formula, method, remark, modulus of elasticity in tension [GPa]
"a-H-Si-Ge (30 at.% Si and 13 at.% Ge, balance H, 2.307 g/cm3)", ML-r²SCAN+rVV10, a learned potential made the glass, 92